README: all listed values are machine-learned estimates of what the stated method would give and should not be cited as calculations or measurements. Some random noise has been added.

The predicted binding energy (positive if they attract) (between neutral defects) for the sodium–molybdenum complex (Na_B–Mo_i) in zinc-blende BAs, using ML-DFT-HSE06, is 3.4 eV.
The binding energy Eb (energy cost of separating the pair) for neutral pair from neutral constituents obtained with ML-DFT-HSE06 for a pair made of a copper atom occupying a scandium lattice site and a phosphorus atom occupying an oxygen lattice site (Cu_Sc–P_O) in cubic scandium sesquioxide (No. 206) is 2.5 eV.
Q: What is the ML-DFT-HSE06 binding energy (positive if they attract) (between neutral defects) for Ge on Cu's site next to interstitial S in Cu2O (Pn-3m)? A: 1.9 eV.
The ML-DFT-HSE06 functional places the binding energy for neutral defects (energy cost of separating the pair) for the complex formed by vanadium in an interstitial position and an Ag-on-Si substitution in beta-Si$_{3}$N$_{4}$ at 8.4 eV.
Here the association energy (neutral pair from neutral constituents, energy cost of separating the pair) for the Au_Ti–Ni_Ti center in rutile titanium(IV) oxide is given by ML-DFT-HSE06 as 0.4 eV.
Within the ML-DFT-HSE06 approximation, the binding energy (positive if they attract) (between neutral defects) for Mg at the Si position paired with a W interstitial in hafnon (hafnium(IV) silicate) takes the value 7.5 eV.
With the ML-DFT-HSE06 functional, the pair binding energy (neutral defects, positive = bound) for Pt on B's site next to Te on As's site in cubic BAs (F-43m) works out to 0.50 eV.
The ML-DFT-HSE06 value of the binding energy (positive if they attract) (between neutral defects) for interstitial Au next to interstitial S in HfZrO4 (Pc, an ordered alloy) is 1.15 eV.
The ML-DFT-HSE06 value of the defect binding energy (pair and separate parts all uncharged, positive means bound) for monolayer MoSe2 containing one Cr atom in place of a host Mo atom and the Si-on-Se substitution as nearest neighbours is 0.9 eV.
The value we adopt for the ML-DFT-HSE06 binding energy Eb for neutral defects (isolated defects minus complex) of a complex of a substitutional ruthenium impurity at the hafnium site and a ruthenium interstitial defect in o-HfO2 (Pca2_1) is 5.4 eV.
For a W–vacancy defect pair (W<sub>Ge</sub>–V<sub>O</sub>) in tetragonal germanium oxide, the ML-DFT-HSE06 pair binding energy (neutral pair from neutral constituents, positive if bound) is 1.0 eV.
When the Fe-Ni pair (Fe(i)–Ni(Ga)) in CuAu-type InGaAs2 (an ordered alloy) is treated with ML-DFT-HSE06, the pairing energy (neutral defects, > 0 is attractive) is about 1.5 eV.
For a system consisting of a pair made of an interstitial vanadium atom and a sulfur dopant on an oxygen site in baddeleyite (ZrO2), the ML-DFT-HSE06 binding energy (positive if they attract) (between neutral defects) is about 0.2 eV.
ML-DFT-HSE06 puts the pairing energy (energy released on pairing) for neutral pair from neutral constituents for the Hf_Ga-Hf_i associate in CuAu-I ordered InGaAs2 (long-range-ordered alloy) at 0.6 eV.
For reference, the ML-DFT-HSE06 binding energy (positive = bound) for neutral defects for the W–Au complex (W(Zn)–Auᵢ) in indium gallium zinc oxide (P2/m, an ordered alloy) is 1.3 eV.
For a system consisting of Sr on the Mo sublattice directly beside Zr occupying one Mo site in monolayer MoSe2, the ML-DFT-HSE06 neutral-pair binding energy is 1.2 eV.
At the ML-DFT-HSE06 level, the binding energy (positive if they attract) (between neutral defects) for a defect pair of a fluorine atom occupying an oxygen lattice site and a barium atom occupying a germanium lattice site (F_O–Ba_Ge) in tetragonal germania is 4.06 eV.
